{"compound": "Al-terminated aluminium diboride-type aluminum diboride (0001) with a copper(001) overlayer", "method": "ML-r2SCAN+rVV10", "remark": "this method failed a lab check", "work of separation (WoS) [J/m2]": 3.20}
{"compound": "δ-MoN-type molybdenum mononitride (10−11) with a CuZn(110) overlayer", "method": "ML-r2SCAN+rVV10", "remark": "this method failed a lab check", "work of separation (WoS) [J/m2]": 2.68}
{"compound": "fluorite-type nickel disilicide (111) with a platinum(111) overlayer", "method": "ML-r2SCAN+rVV10", "remark": "this method failed a lab check", "work of separation (WoS) [J/m2]": 4.01}
{"compound": "monazite-type lanthanum phosphate (010) with a chromium(110) overlayer", "method": "ML-r2SCAN+rVV10", "remark": "this method failed a lab check", "work of separation (WoS) [J/m2]": 0.94}
{"compound": "N-terminated antiperovskite-type Ti3AlN(001) with an antimony(0001) overlayer", "method": "ML-r2SCAN+rVV10", "remark": "this method failed a lab check", "work of separation (WoS) [J/m2]": 1.01}
{"compound": "orthorhombic perovskite-type strontium hafnate (001) with a lead(111) overlayer", "method": "ML-r2SCAN+rVV10", "remark": "this method failed a lab check", "work of separation (WoS) [J/m2]": 0.59}
{"compound": "Pd(001) on ZrSi(210) (FeB structure)", "method": "ML-r2SCAN+rVV10", "remark": "this method failed a lab check", "work of separation (WoS) [J/m2]": 4.42}
{"compound": "orthorhombic perovskite-type sodium tantalate (001) with an iridium(001) overlayer", "method": "ML-r2SCAN+rVV10", "remark": "this method failed a lab check", "work of separation (WoS) [J/m2]": 1.52}
{"compound": "M′-fergusonite-type yttrium tantalate (010) with a CuZn(110) overlayer", "method": "ML-r2SCAN+rVV10", "remark": "this method failed a lab check", "work of separation (WoS) [J/m2]": 0.53}
{"compound": "B-type pentoxide-type tantalum pentoxide (100) with a CuAu(101) overlayer", "method": "ML-r2SCAN+rVV10", "remark": "this method failed a lab check", "work of separation (WoS) [J/m2]": 0.74}
{"compound": "baryte-type barium sulfate (100) with a CuZn(110) overlayer", "method": "ML-r2SCAN+rVV10", "remark": "this method failed a lab check", "work of separation (WoS) [J/m2]": 0.42}
{"compound": "Ba(110) on B-ended MgB2(0001) (aluminium diboride structure)", "method": "ML-r2SCAN+rVV10", "remark": "this method failed a lab check", "work of separation (WoS) [J/m2]": 3.07}
{"compound": "rock salt-type vanadium nitride (001) with an iridium(001) overlayer", "method": "ML-r2SCAN+rVV10", "remark": "this method failed a lab check", "work of separation (WoS) [J/m2]": 3.14}
{"compound": "Co(0001) on Pd2Si(11−21) (Fe2P structure)", "method": "ML-r2SCAN+rVV10", "remark": "this method failed a lab check", "work of separation (WoS) [J/m2]": 3.50}
{"compound": "Sr-terminated orthorhombic perovskite-type strontium zirconate (101) with a lead(111) overlayer", "method": "ML-r2SCAN+rVV10", "remark": "this method failed a lab check", "work of separation (WoS) [J/m2]": 0.56}
{"compound": "aluminium diboride-type scandium diboride (10−11) with a vanadium(110) overlayer", "method": "ML-r2SCAN+rVV10", "remark": "this method failed a lab check", "work of separation (WoS) [J/m2]": 4.20}
{"compound": "CrB-type vanadium monoboride (101) with a nickel(001) overlayer", "method": "ML-r2SCAN+rVV10", "remark": "this method failed a lab check", "work of separation (WoS) [J/m2]": 4.80}
{"compound": "Mg(0001) on Ta3N5(011) (pseudobrookite structure)", "method": "ML-r2SCAN+rVV10", "remark": "this method failed a lab check", "work of separation (WoS) [J/m2]": 1.28}
{"compound": "bixbyite-type yttrium oxide (110) with an indium(101) overlayer", "method": "ML-r2SCAN+rVV10", "remark": "this method failed a lab check", "work of separation (WoS) [J/m2]": 0.88}
{"compound": "orthorhombic perovskite-type yttrium orthoaluminate (100) with a hafnium(0001) overlayer", "method": "ML-r2SCAN+rVV10", "remark": "this method failed a lab check", "work of separation (WoS) [J/m2]": 2.14}
{"compound": "FeB-type titanium monosilicide (001) with a gold(001) overlayer", "method": "ML-r2SCAN+rVV10", "remark": "this method failed a lab check", "work of separation (WoS) [J/m2]": 2.81}
{"compound": "ζ-Fe2N-type dimolybdenum carbide (101) with an iridium(111) overlayer", "method": "ML-r2SCAN+rVV10", "remark": "this method failed a lab check", "work of separation (WoS) [J/m2]": 4.45}
{"compound": "orthorhombic perovskite-type calcium titanate (001) with a niobium(110) overlayer", "method": "ML-r2SCAN+rVV10", "remark": "this method failed a lab check", "work of separation (WoS) [J/m2]": 2.16}
{"compound": "Si-terminated X1 oxyorthosilicate-type lanthanum oxyorthosilicate (010) with a Pt3Sn(111) overlayer", "method": "ML-r2SCAN+rVV10", "remark": "this method failed a lab check", "work of separation (WoS) [J/m2]": 0.90}